A fitted model's guesses for real and hypothetical materials:

We ran ML-r2SCAN on NaTmMo2O8 (space group P4/nnc) and found that its mean electron effective mass is 2.09 electron masses.
We ran ML-r2SCAN on C as a dilute alloying solute in silver (Ag) (space group P6_3/mmc) and found that its heat of solution from its element is 3.67 eV.
We ran ML-r2SCAN on the (100) surface of Ti3Mn3N (space group Fd-3m) and found that its surface energy is 2.40 J/m².
We ran ML-HSE06 on amorphous Sb5Ge4Ga3Se88 (remark: a learned potential made the glass) and found that its estimated gap without tail states is 1.99 eV.
When As2MoO6 (space group C2/c) is calculated with ML-r2SCAN+U and HSE06, the static dielectric constant is 10.5.
We ran ML-r2SCAN+rVV10 on BaBAsO4 (space group Pnma) and found that its hole mass is 3.5 m_e.
We ran ML-r2SCAN on BaCaF4 (space group R-3m) and found that its hole mass is 4.4 m_e.
When amorphous P25Se75 is calculated with ML-r2SCAN with HSE06's shift (remark: a learned potential made the glass; this method failed a lab check), the estimated Tauc gap is 1.61 eV.
When Ga8In (space group I4/mmm) is calculated with ML-r2SCAN, the formation energy is 0.16 eV per atom.
We ran ML-r2SCAN+U and HSE06 on GaTi2LiF8 (space group Cmmm) and found that its electronic permittivity is 2.40.
When the PtS2 monolayer/TaC(100) interface is calculated with ML-r2SCAN+rVV10, the unrelaxed work of separation is 1.27 J/m².
We ran ML-r2SCAN+rVV10 on Os(0001) on TaC(001) (rock salt structure) (remark: this method failed a lab check) and found that its work of separation is 3.83 J/m².
When CdS0.3125Se0.6875/GaSb on InP(001) is calculated with ML-HSE06+SOC (remark: this method failed a lab check), the electron barrier from the first layer into the second is 0.88 eV.
When BaV2O10As2 (space group P2_1/c) is calculated with ML-HSE06, the electronic permittivity is 3.44.
When Cd4Te3Se (space group Pbcn) is calculated with ML-r2SCAN, the estimated band gap is 1.09 eV.
When Ce3LaNaK3S8 (space group C2) is calculated with ML-r2SCAN+rVV10, the mean electron effective mass is 6.3 electron masses.
We ran ML-r2SCAN+rVV10 on amorphous Ni44Ti41Si13Co2 oxide (remark: a learned potential made the glass) and found that its Young's modulus is 108 GPa.
When Pt6MnTi (space group P4/mmm) is calculated with ML-r2SCAN, the plasma frequency is 4.42 eV.
We ran ML-r2SCAN+rVV10 with HSE06 band edges on a W-for-Nb substitution in NbAu3Te4 (space group P-43m) (remark: further charges may be stable) and found that its transition level above valence band (0/-1) is 1.35 eV.
When a-Si0.93Mg0.07O1.93 is calculated with an ML model of a learned potential, the density is 2.21 g/cm³.
When Zr(0001) in contact with β-silicon nitride-structured Si3N4(0001) is calculated with ML-r2SCAN+rVV10 with HSE06 band edges, the electron barrier is 3.37 eV.
We ran ML-r2SCAN on a largely disordered Ag3Ti gate electrode on a-HfSiO4 (remark: a learned potential made the glass) and found that its unrelaxed work of separation is 1.47 J/m².
When Zn as a dilute alloying solute in titanium (Ti) (space group P6_3/mmc) is calculated with ML-r2SCAN, the heat of solution from its element is -0.25 eV.
We ran ML-r2SCAN+rVV10 on Sn11As4 (space group F-43m) and found that its estimated band gap is 0.00 eV.